Surrogate-model predictions

estimated HSE06 predicts that tungsten at an aluminum site beside potassium at an aluminum site in wurtzite AlN (remark: shallow levels aren't counted) has a transition level for 0/-1 relative to the VBM of 3.42 eV. surrogate HSE06 predicts that a vacant O site beside substitutional Mo on the Ti sublattice in rutile TiO2 (P42/mnm) (remark: shallow levels aren't counted) has a ε(+1/0) referenced to the valence band edge of 3.06 eV. ML-predicted HSE06 gives vanadium (V, which isn't a vacancy) on Si's site next to interstitial Cl in 4H-SiC (P63mc) (remark: shallow levels aren't counted) a transition level above valence band (0/-2) of 2.86 eV. ML-estimated HSE06 predicts that interstitial Cl next to interstitial Cu in diamond cubic Si (remark: shallow levels aren't counted) has a transition level above valence band (+1/0) of 0.7 eV. surrogate HSE06 gives one W atom in place of a host Zr atom paired with Si on the O sublattice at nearest-neighbour distance in baddeleyite (ZrO2) (remark: shallow levels aren't counted) a +4/+2 ionization level above the VBM of 2.4 eV. ML-predicted HSE06 gives a complex of substitutional C on the Y site and one As atom in place of a host O atom at nearest-neighbour separation in bixbyite Y2O3 (remark: shallow levels aren't counted) a -2/-4 ionization level above the VBM of 5 eV. surrogate HSE06 predicts that Ta on Hf's site next to interstitial Cu in monoclinic HfO2 (remark: shallow levels aren't counted) has a ε(-1/-2) above the valence band maximum of 5.43 eV. ML-predicted HSE06 predicts that a nearest-neighbor pair of a Zn atom occupying a Si site and K at a Si site in α-quartz SiO2 (remark: shallow levels aren't counted) has a ε(+2/+1) referenced to the valence band edge of 0.01 eV. estimated HSE06 gives Li on Al's site next to N on O's site in α-Al2O3 (remark: shallow levels aren't counted) a transition level for -2/-3 relative to the VBM of 4.47 eV. ML-estimated HSE06 predicts that the nearest-neighbour pair of S occupying one O site and Al at a site normally held by Ge in rutile GeO2 (remark: shallow levels aren't counted) has a +1/0 charge-state transition energy above the VBM of 1.26 eV. ML-estimated HSE06 predicts that substitutional As on the Si sublattice next to interstitial O in β-Si3N4 (remark: shallow levels aren't counted) has a location of ε(+1/0) above the valence band edge of 1.52 eV. surrogate HSE06 predicts that a nearest-neighbor pair of Te on the Ge site and Bi in place of one Ge atom in diamond-cubic Ge (Fd-3m) (remark: shallow levels aren't counted) has an energy of the +3/+1 transition above the valence band top of 0.24 eV.